Output of a DFT surrogate for materials that may not exist (not first-principles results)

| crystal | space group | case | theory | remark | result |
|---|---|---|---|---|---|
| TaLu on amorphous Al2O3 | - | - | ML-r²SCAN | a learned potential made the glass; this method failed a lab check | effective work function 3.4 eV |
| YNb2 | I4/mmm | - | ML-r²SCAN | - | resistivity at 300 K 51 μΩ cm |
| Cs2(OH)F (10-1) | P21/m | from the bulk band edges | ML-r²SCAN | - | ionization potential 4.0 eV |
| Mg0.6Ti0.4O1.4 on 4H-SiC | - | - | ML-r2SCAN with hybrid band edges | a learned potential made the glass; this method failed a lab check | electron barrier 0.0 eV |
| TiPdGe on Si(111) | - | - | ML-r2SCAN with HSE06 band edges | this method failed a lab check | electron barrier 0.4 eV |
| Ni4Ge5Se3 | P-1 | - | ML-r²SCAN | - | formation energy -0.2 eV/atom |
| amorphous Ta81Hf13Ti6 oxide | - | - | ML-r2SCAN with HSE06's shift | a learned potential made the glass; this method failed a lab check | predicted Tauc gap 4.6 eV |
| Ba3NiTe4 (0001) | R-3c | - | ML-r²SCAN | - | surface energy 0.3 J/m2 |
| AuBiCr4S8 | F-43m | at 300 K | ML-r²SCAN | - | isotopically pure lattice thermal conductivity 2.5 W/(m K) |
| Ga2Ru4ZnSn (102) | I41/amd | - | ML-r²SCAN | - | work function 4.6 eV |
| Cd4Te3Se | R32 | - | ML-r²SCAN | - | mean lattice thermal conductivity with one isotope of each element at 300 K by the Boltzmann equation in r2SCAN 1.7 W/(m K) |
| amorphous Ta60Ba33B7 oxide | - | - | ML-r2SCAN+rVV10 | a learned potential made the glass | formation energy -3.2 eV/atom |
| AgAu3S2 | R-3m | Au on S's site, in the growth that favours it most | ML-r2SCAN with HSE06 band edges | further charges may be stable | formation energy with Fermi level in mid gap 1.4 eV |
| a-Ge–Sb–Se–S (12 at.% Ge, 10 at.% Sb, 11 at.% Se and 67 at.% S) | - | - | ML-HSE | a learned potential made the glass | predicted gap without tail states 2.5 eV |
| Ni2Zn3In | Fd-3m | - | ML-r²SCAN | - | mean linear thermal expansion at 300 K 16 ppm/K |
| CsScVI6 | P312 | - | ML-r2SCAN+U+rVV10 | - | electron effective mass 9 m_e |
| LuRb2Cu3As2 (01-15) | R-3m | - | ML-RPBE | - | adsorption energy of O by RPBE -1.0 eV |
| HfV2MoO10 | Cm | (010) surface, from the bulk band edges | ML-r²SCAN | - | ionization potential 8.9 eV |
| GaAs1−xSbx (x = 0.875)/AlxGa1−xSb (x = 0.625) interface (substrate: Si(001)) | - | - | ML-HSE06 + spin-orbit coupling | this method failed a lab check | electron barrier from the first layer into the second -0.2 eV |
| Y2Ni3B6 | Cmmm | - | ML-r²SCAN | - | plasma frequency 3.4 eV |
| Sn (100) bonded to tetragonal zirconia-structured ZrO2 (101) | - | - | ML-r2SCAN+rVV10 | this method failed a lab check | work of separation 0.5 J/m² |
| SrMg6Pd2 | P4/mmm | - | ML-r²SCAN | - | predicted band gap 0.0 eV |
| Mn3Al3Cr2Si2C2 | Amm2 | - | ML-r²SCAN | - | bulk modulus 147 GPa |
| cubic Pt (100)/hexagonal WSe2 (0001) contact | - | - | ML-r2SCAN+rVV10 with HSE06 band edges | this method failed a lab check | electron barrier 0.9 eV |